P63mc ZnO(10-10) on I-42d CuInS2(101) / ML-r2SCAN+rVV10 with HSE06 band edges / valence-band offset (film minus the substrate) -1.47 eV
Sr₃GeO(010) (Pnma)/BiGaO₃(001) (Pcca), lattice match 3 / ML-r2SCAN+rVV10 with HSE06 band edges / valence-band offset (film minus the substrate) 2.77 eV
CdP₂(100) (Pna2₁)/CaCd₂As₂(0001) (P-3m1) / ML-r2SCAN+rVV10 with HSE06 band edges / valence-band offset (film minus the substrate) -0.59 eV
SrHfO₃(010) (Pnma)/SrTe(100) (Fm-3m) / ML-r2SCAN+rVV10 with HSE06 band edges / valence-band offset (film minus the substrate) -3.14 eV
R-3m RbDyO2(10-14) on Fm-3m ZrO2(110), fit 2 / ML-r2SCAN+rVV10 with HSE06 band edges (remark: 4f levels left out) / valence-band offset (film minus the substrate) -0.38 eV
InSe(0001) (P6₃/mmc)/Ga₂AsP(001) (P-4m2) [zincblende (100)] / ML-r2SCAN+rVV10 with HSE06 band edges / valence-band offset (film minus the substrate) -1.19 eV
ZnO(11-20) (P6₃mc)/SnO₂(100) (P4₂/mnm) / ML-r2SCAN+rVV10 with HSE06 band edges / valence-band offset (film minus the substrate) 0.80 eV
P-3m1 Nd2O2S(0001) on Pnma SrCaSi(001) / ML-r2SCAN+rVV10 with HSE06 band edges (remark: 4f levels left out) / valence-band offset (film minus the substrate) -2.99 eV
YScO₃(110) (Pnma)/As₂Te₃(100) (C2/m) / ML-r2SCAN+rVV10 with HSE06 band edges / valence-band offset (film minus the substrate) -1.74 eV
R-3c AlF3(0001) on P4/mmm Ca3BN3(100) / ML-r2SCAN+rVV10 with HSE06 band edges / valence-band offset (film minus the substrate) -7.25 eV
PtF₄(100) (Fdd2)/Cu₂O(111) (Pn-3m) / ML-r2SCAN+rVV10 with HSE06 band edges / valence-band offset (film minus the substrate) -1.02 eV
CoCr₂O₄(110) (Fd-3m)/CaF₂(110) (Fm-3m) / ML-r2SCAN+rVV10 with HSE06 band edges / valence-band offset (film minus the substrate) 3.85 eV
Zr₂N₂S(0001) (P6₃/mmc)/Bi(010) (Cmce) / ML-r2SCAN+rVV10 with HSE06 band edges / valence-band offset (film minus the substrate) -1.09 eV
Ag₂O(110) (Pn-3m)/CaSnO₃(001) (Pnma) / ML-r2SCAN+rVV10 with HSE06 band edges / valence-band offset (film minus the substrate) 1.65 eV
Bi₂GeTe₄(0001) (R-3m)/Bi₂O₂Te(112) (I4/mmm) / ML-r2SCAN+rVV10 with HSE06 band edges / valence-band offset (film minus the substrate) -0.50 eV
SiS₂(110) (Ibam)/Mg₂PN₃(100) (Cmc2₁) / ML-r2SCAN+rVV10 with HSE06 band edges / valence-band offset (film minus the substrate) -2.55 eV